Note: every value here is a machine-learned estimate of the named method's result; none was calculated or measured. Some random noise has been added.

The table lists the ML-estimated HSE trapping energy (energy released when the neutral cluster binds one more neutral interstitial) for the defect in Ge made by adding an interstitial Ru atom to the dopant-decorated vacancy Te2V as about 2.0 eV.
The complex binding energy (energy released on pairing) for neutral defects for a complex of interstitial gold and interstitial chlorine in hexagonal La2O3, according to ML-estimated HSE, is 2.11 eV.
The value we adopt for the ML-estimated r²SCAN interfacial segregation energy of Nb at an interstitial site in the interfacial region of Y (hcp)/Si(110) (remark: an idealized interface) is -3.13 eV.
Density functional theory with ML-estimated r²SCAN+rVV10 puts the work of separation (relaxed, with the impurity staying on whichever surface gives the lower energy) for the Cu3Au(111)/AlF3(10-10) junction incorporating H at an areal density of 3.3 nm^-2 (remark: this method failed a lab check: a work of adhesion's change between two substrates) at 0.18 J m-2.
With the ML-estimated r²SCAN functional, the segregation energy (energy change on moving the dopant from inside the semiconductor to its most stable interface site) for the Sc2O3/Si3Ge(001) interface with an extra Ta atom between lattice sites (remark: an idealized interface; a learned potential made the glass) works out to about -2.5 eV.
